Learned estimates of DFT results (not simulated directly)

1. orthorhombic Rb₂SiAs₂ (Ibam): ML-r²SCAN+rVV10 estimated volume deformation potential of the band gap aV -0.30 eV
2. rhombohedral La₂IrCu₃ (R-3m): ML-DFT-r2SCAN intensity reflection coefficient at 650 nm 54.9 %
3. orthorhombic Ba₃DySeS₅ (Amm2): ML-r²SCAN+rVV10 mean phonon frequency 150 cm⁻¹
4. tetragonal YCoNiGa₂ (P4/mmm): ML-DFT-r2SCAN average imaginary part of the interband relative permittivity (800–2500 nm) 34.9
5. tetragonal Si₃GeTe₄O₁₆ (I-4c2): ML-DFT-r2SCAN universal elastic anisotropy (AU) 0.74
6. monoclinic Ni₄Rh₂Sc (C2/m): ML-DFT-r2SCAN spontaneous magnetization 0.400 T
7. Ga2Pd2In3 (C2/m): ML-DFT-r2SCAN transverse acoustic velocity 1.88 km s⁻¹
8. ScAu7 (Fm-3m): ML-DFT-r2SCAN lowest plasmon excitation energy 11.8 eV
9. rhombohedral Mn₂InCr₃Se₈ (R-3m), temperature: 300 K: ML-DFT-r2SCAN frequency ω at which the normalized cumulative κL reaches 90% 98 cm⁻¹
10. tetragonal Nb₃Ni₂ (I4/mmm): ML-DFT-r2SCAN intensity reflection coefficient at 650 nm 59.3 %
11. orthorhombic RhAlP (Pnma): ML-DFT-r2SCAN average imaginary part of the interband relative permittivity (800–2500 nm) 19.5
12. orthorhombic Ta₂NbMoTe₈ (Imm2): ML-r²SCAN+rVV10 visible transmittance T_vis at a film thickness of 10 nm 38.9 %